| crystal | space group | method | result |
|---|---|---|---|
| BaBiInO4 | #11 | ML-r2SCAN | elastic stiffness constant C66 17.1 GPa |
| CaMn2PN | Cmcm | ML-r2SCAN | phonon zero-point energy EZP 51.2 meV atom⁻¹ |
| Pd2Sb3Si2 | #12 | ML-r2SCAN | estimated energy gap including spin-orbit interaction 0.00 eV |
| Au4CuMn | #12 | ML-r2SCAN | localized surface plasmon resonance quality factor −ε1/ε2 at 633 nm 0.54 |